Calculated results with some random noise added

At the approximate HSE06 level, Zr substituting for Si in β-Si3N4 shows a ε(0/-1) referenced to the valence band edge of 4.67 eV. According to approximate HSE06, H at an interstitial site directly beside the Ca_Al substitutional defect in α-Al2O3 has a binding energy for Ca_Al(0) + H_i(+1) → Ca_Al–H_i(+1) of 0.51 eV. At the approximate HSE06 level, S replacing a C atom beside Mg at a C site in C (Fd-3m) shows a binding energy of the neutral pair of 7.4 eV. At the approximate HSE06 level, the H interstitial paired with substitutional N on the B site at nearest-neighbour distance in h-BN (P63/mmc) shows an energy released by the reaction N_B(0) + H_i(0) → N_B–H_i(0) of 2.4 eV. According to approximate HSE06, Nb on Hf's site next to Sc on Hf's site in monoclinic HfO2 has a binding energy, neutral complex from neutral partners of 3.45 eV. At the approximate HSE06 level, C on Ga's site next to interstitial F in wurtzite GaN (remark: C_Ga–F_i can rearrange into a lower defect; F_i can rearrange into a lower defect) shows a binding energy evaluated at mid-gap of 1.44 eV. At the approximate HSE06 level, S in interstitial configuration in charge state +2 in hafnon, HfSiO4 shows a kinetic barrier to long-range diffusion (along [0 0 1]) of 2.11 eV. At the approximate HSE06 level, He interstitial, q = 0 in rutile TiO2 shows a long-range migration barrier (along [0 0 1]) of 0.39 eV. At the approximate HSE06 level, the Ga-on-Si substitution in the first coordination shell of substitutional Sn on the Si site in c-Si (remark: Ga_Si–Sn_Si(+1) may not be converged) shows a thermodynamic charge transition level (+1/0) from the valence band of 0.17 eV. At the approximate HSE06 level, N on O's site next to a vacancy of O in InGaZnO4 (P2/m) (an ordered alloy) (remark: the host may rearrange around N_O–v_O(+7); N_O–v_O(+7) may not be converged; N_O–v_O(+6) may not be converged) shows a transition level above valence band (+7/+6) of -0.05 eV. According to approximate r2SCAN, the Na interstitial in the +1 charge state in rhombohedral LaAlO3 has an activation energy for migration (in all three dimensions) of 1.52 eV. According to approximate r2SCAN, Te_Si–V_Si pair carrying total charge +1 in SiC (3C, unpaired electrons: 1) has a migration enthalpy (in all three dimensions) of 5.37 eV. At the approximate DFT-HSE06 level, vanadium interstitial migration in In$_{2}$O$_{3}$ (Ia$\bar{3}$) (bixbyite, charge state +5) shows a 3D migration barrier of 1.83 eV. At the approximate HSE06 level, the Ga-on-As substitution as a nearest neighbour of In at a site normally held by Ga in zinc-blende GaAs shows a thermodynamic 0/-1 level above the valence band of 0.85 eV. At the approximate HSE06 level, a complex of Li in place of one Al atom and substitutional Sc on the Al sublattice in w-AlN shows a +1/0 ionization level above the VBM of 0.99 eV. According to approximate r2SCAN, diffusing Cr interstitials, q = 0 in HfZrO4 (Pc) (ordered ferroelectric, unpaired electrons: 2) (remark: If the spin changes on the way, to 4 unpaired electrons, the barrier in r2SCAN could be as low as 1.94 eV; If the spin changes on the way, to 4 unpaired electrons, the barrier in HSE06 could be as low as 1.79 eV) has an activation energy for migration (along [1 0 0]) of 2.7 eV. According to approximate HSE06, a nearest-neighbor pair of a V_Mo vacancy and substitutional Cl on the S sublattice in 2H-MoS2 (P63/mmc) (remark: Cl_S–v_Mo(-3) may not be converged; v_Mo(-3) may not be converged) has a binding energy for Cl_S(0) + v_Mo(-3) → Cl_S–v_Mo(-3) of 2.17 eV. According to approximate HSE06, the C_N-O_N pair in orthorhombic Si2N2O has a binding energy when E_F lies at the valence band's top of 0.04 eV. At the approximate HSE06 level, Al on Ga's site next to Be on Ga's site in β-Ga2O3 (C2/m) shows an energy lowering upon pairing, Al_Ga(0) + Be_Ga(-1) → Al_Ga–Be_Ga(-1) of 0.14 eV. At the approximate r2SCAN level, Ag migration by the vacancy mechanism in Ta (Im-3m) (bcc, on Ta's site, paired with a vacancy of Ta) shows a migration barrier (in all three dimensions) of 1.26 eV. According to approximate r2SCAN, the interstitial Ru atom in charge state 0 in SiGe (ordered zinc-blende, unpaired electrons: 2) (remark: The search reached its limit of time before it had tried every likely hop, so a lower path is likelier than usual) has a migration enthalpy (in all three dimensions) of 1.25 eV. According to approximate HSE06, F on O's site next to a vacancy of Sn in α-SnO (P4/nmm) has a E_B (neutral) of 1.11 eV. At the approximate r2SCAN level, interstitial C atoms in the -2 charge state in zircon, ZrSiO4 shows a migration barrier (along [1 0 0]) of 1.68 eV. According to approximate HSE06, a nearest-neighbor pair of the gallium vacancy and zinc in place of one gallium atom in In0.5Ga0.5As, with In and Ga in alternate (001) planes (the real alloy is mostly random) (remark: Zn_Ga–v_Ga(-2) is lower with its parts further apart; the host may rearrange around Zn_Ga–v_Ga(-2); Zn_Ga–v_Ga can rearrange into a lower defect; v_Ga can rearrange into a lower defect) has a fixed-charge binding energy (q = -2) of 0.03 eV.